Estimates, from a fitted model

ML-estimated mean atomic volume [Å^3]
rubidium aluminum bromide (RbAlBr2) 34
NdFeSbO 19.1
YRuGe 18.5
Ba2(CCs2)F2 (#164) 31
KHoCdSe3 28
CaMgAsHO5 11.0
lanthanum ytterbium oxide (La0.94Yb0.06O2) 15.3
H4Pb3S4Br4O4 19.8